{"compound": "O9 Pa2 Sn4", "space_group": "C2/m", "method": "ML-HSE06 hybrid DFT", "predicted band gap [eV]": 2.60}